ML-DFT-r2SCAN predicts that the NiSbBi (110) surface in F-43m has an E<sub>vac</sub> − E<sub>F</sub> of 4.33 eV.

ML-DFT-r2SCAN predicts that the (120) surface of Fe2Ir5Ge in Pbam has an E<sub>vac</sub> − E<sub>F</sub> of 5.04 eV.

ML-r2SCAN+D4 predicts that the TiNbTe<sub>4</sub> (11-20) surface in P3m1 has an E<sub>vac</sub> − E<sub>F</sub> of 4.85 eV.

ML-DFT-r2SCAN gives the Dy<sub>3</sub>Hf<sub>2</sub>Al<sub>9</sub>C<sub>11</sub> (120) surface in Pmn2<sub>1</sub> an E<sub>vac</sub> − E<sub>F</sub> of 3.71 eV.

ML-DFT-r2SCAN predicts that the LaRh<sub>3</sub>Ge<sub>2</sub> (10-10) surface in P6/mmm has an E<sub>vac</sub> − E<sub>F</sub> of 3.16 eV.

ML-DFT-r2SCAN gives the Y<sub>2</sub>MnCuC (001) surface in P4/mmm an E<sub>vac</sub> − E<sub>F</sub> of 3.54 eV.

ML-DFT-r2SCAN gives the Sr<sub>2</sub>Y<sub>2</sub>Ag (20-1) surface in C2/c an E<sub>vac</sub> − E<sub>F</sub> of 2.79 eV.

ML-DFT-r2SCAN gives a (111) slab of titanium diantimonide (TiSb<sub>2</sub>) in Fddd an E<sub>vac</sub> − E<sub>F</sub> of 4.41 eV.